Calculated results with some random noise added

A nearest-neighbor pair of an extra, interstitial O atom and Nb substituting for Hf in monoclinic HfO2 was studied in approximate HSE06, where its binding energy when E_F lies at mid-gap equals 0.6 eV. Within approximate HSE06, the B_Si-C_Si pair in silicon is found to have a complex binding energy for total charge -1 of -1.02 eV. A vacancy of Si next to interstitial H in beta-Si3N4 (space group P63/m) was studied in approximate HSE06 (remark: the host may rearrange around v_Si–H_i(0); v_Si can rearrange into a lower defect), where its neutral complex dissociation energy equals 5.64 eV. A C atom occupying an Al site next to a Mg atom occupying an Al site in α-Al2O3 (space group R-3c) was studied in approximate HSE06 (remark: C_Al–Mg_Al(-5) has rearranged away from the named sites; the host may rearrange around C_Al–Mg_Al(-5); some electrons of C_Al–Mg_Al(-5) may be the host's own; C_Al–Mg_Al(-5) may not be converged; the host may rearrange around C_Al(-3)), where its binding energy (attraction positive) for C_Al(-3) + Mg_Al(-1) + e⁻ → C_Al–Mg_Al(-5) equals -0.74 eV.